Estimated by a model fitted to DFT

{"compound": "PbCl2(100) [Pnma] on top of CaS(100) [Fm-3m]", "method": "ML-estimated r²SCAN+rVV10", "work of separation (WoS) [J/m2]": 0.61}
{"compound": "Fm-3m ErSb(100) on P-3m1 Co2AlSi2(01-11)", "method": "ML-estimated r²SCAN+rVV10", "work of separation (WoS) [J/m2]": 1.59}
{"compound": "HfN(100) [Fm-3m] on top of BaTiF6(10-10) [R-3m]", "method": "ML-estimated r²SCAN+rVV10", "remark": "this method failed a lab check: work of separation", "work of separation (WoS) [J/m2]": 1.37}
{"compound": "P4132 Ta3Al2C(100) on Fm-3m HfC(100)", "method": "ML-estimated r²SCAN+rVV10", "work of separation (WoS) [J/m2]": 3.05}
{"compound": "Pnma GdAlO3(100) on R-3m Sr3P2O8(01-12)", "method": "ML-estimated r²SCAN+rVV10", "work of separation (WoS) [J/m2]": 1.85}
{"compound": "Pd(110) [Fm-3m] on top of Ca2PI(0001) [R-3m]", "method": "ML-estimated r²SCAN+rVV10", "remark": "this method failed a lab check: work of separation", "work of separation (WoS) [J/m2]": 1.04}
{"compound": "NiSi2(110) [Fm-3m] on top of Y2BiO2(103) [I4/mmm]", "method": "ML-estimated r²SCAN+rVV10", "work of separation (WoS) [J/m2]": 1.17}
{"compound": "F-43m InAs(110) on I4/mmm OsAl2(101)", "method": "ML-estimated r²SCAN+rVV10", "work of separation (WoS) [J/m2]": 1.94}
{"compound": "Mo5Si3(110) [I4/mcm] on top of TiSi2(010) [Cmcm]", "method": "ML-estimated r²SCAN+rVV10", "work of separation (WoS) [J/m2]": 4.03}
{"compound": "P63/mmc Cr2AlC(0001) on Fm-3m ZrC(100)", "method": "ML-estimated r²SCAN+rVV10", "work of separation (WoS) [J/m2]": 3.67}
{"compound": "YZn(100) [Pm-3m] on top of W(111) [Pm-3n]", "method": "ML-estimated r²SCAN+rVV10", "work of separation (WoS) [J/m2]": 4.18}
{"compound": "Au(111) on MgF2(100) (rutile structure)", "method": "ML-estimated r²SCAN+rVV10", "remark": "this method failed a lab check: a work of adhesion's change between two substrates", "interfacial cleavage energy [J/m2]": 0.36}
{"compound": "In(110) [I4/mmm] on top of V3Ge(110) [Pm-3n]", "method": "ML-estimated r²SCAN+rVV10", "work of separation (WoS) [J/m2]": 2.95}
{"compound": "P6/mmm LaZn5(10-10) on P-3m1 Ti2O(01-11)", "method": "ML-estimated r²SCAN+rVV10", "work of separation (WoS) [J/m2]": 2.53}
{"compound": "I4/mmm VNi3(112) on Pm-3m SmRh(110)", "method": "ML-estimated r²SCAN+rVV10", "work of separation (WoS) [J/m2]": 3.56}
{"compound": "LaNi2(100) [Fd-3m] on top of Ta5B6(010) [Cmmm]", "method": "ML-estimated r²SCAN+rVV10", "work of separation (WoS) [J/m2]": 4.53}